Crystal & Space group & Functional & Formation energy [eV per atom] \\
\hline
La4YS7 & Cm & ML-r2SCAN+rVV10 & -2.5 \\